Compound  Space group  Functional  Estimated bandgap [eV]
TlNi2NbO6  R3  ML-r2SCAN+U  1.9